Surrogate-model predictions

| compound | space group | system | functional | remark | result |
|---|---|---|---|---|---|
| AlAs | F-43m | diffusion of As-site C via As vacancies, zinc-blende, q=0 | ML-estimated DFT (r2SCAN) | - | migration barrier 2.59 eV |
| alpha-Al2O3 | R-3c | pair made of As at the Al position and Ga at the Al position | estimated hybrid DFT (HSE06) | shallow levels aren't counted | (+/0) charge transition level above the VBM 3.86 eV |